A fitted model's guesses for possibly hypothetical materials (not first-principles results):

We ran ML-DFT-r2SCAN on Ba₃InN (space group Amm2) and found that its room-temperature resistivity is 153 μΩ cm. When Mg₂Sn₃Yb₂ (space group P4₂/m) is calculated with ML-DFT-r2SCAN, the room-temperature resistivity is 49 μΩ cm. When NiSiTa₄ (space group P4/mcc) is calculated with ML-DFT-r2SCAN, the room-temperature resistivity is 76 μΩ cm. We ran ML-DFT-r2SCAN on Sc₆Se₅Sn (space group C2/m) and found that its room-temperature resistivity is 38.3 μΩ cm. We ran ML-DFT-r2SCAN on La4Sb2AsP (space group P4/mmm) and found that its room-temperature resistivity is 59 μΩ cm. We ran ML-DFT-r2SCAN on B₇BeOs₃V (space group P6₃mc) and found that its room-temperature resistivity is 16.1 μΩ cm. When Al₂Cu₄Ge₂Nd₃ (space group Immm) is calculated with ML-DFT-PBEsol, the room-temperature resistivity is 37.9 μΩ cm. We ran ML-DFT-r2SCAN on AuCaGaMg (space group Cmc2₁) and found that its room-temperature resistivity is 20.4 μΩ cm.